YAu8Zn2 in C2/m | ML-r2SCAN | electronic density of states at the Fermi level N(EF) 0.252 per eV per atom
SnGe₃O₈ in Immm, tellurium substitutional on germanium, optimal growth conditions for forming the defect | ML-r2SCAN with HSE06 band edges (remark: further charges may be stable) | formation energy at the VBM for charge state 0 2.50 eV
KGeIBr₂ in P2₁/m | ML-r2SCAN+rVV10 | predicted spin-orbit-corrected direct band-gap energy 2.36 eV
Y₂CoIrGa in Imm2 | ML-r2SCAN | T_ord (mean field) 288 K
AcNdSnRuO₆ in R3 | ML-r2SCAN (remark: 4f moments left out) | total magnetic moment per atom 0.000 μB per atom
CoI₂ in Ibam | ML-r2SCAN+rVV10 and r2SCAN | electron polaron mass 3.87 m_e
Ba2SrHf6Ga3CoAg2 in I4mm | ML-r2SCAN | interband part of Im ε(ω) at a photon energy of 1 eV 26.2
Ni₃Zn₂Mn₂ in R-3m | ML-r2SCAN | mean imaginary part of the interband dielectric function from 800 to 2500 nm 29.0
Y₄Zn₃In in I4/mmm | ML-r2SCAN | speed of longitudinal sound waves 4.43 km/s
SrB₃Mn₂Cr₂O₁₂ in C2 | ML-r2SCAN+U | predicted bandgap volume deformation potential αV -1.01 eV
MoPd₅Ag₂ in I4/mmm | ML-r2SCAN | lowest volume plasmon energy Ep 9.1 eV
ScS(100)/TiW(111) [bcc (111)] stack | ML-r2SCAN+rVV10 | shortest interatomic distance across the interface 2.34 Å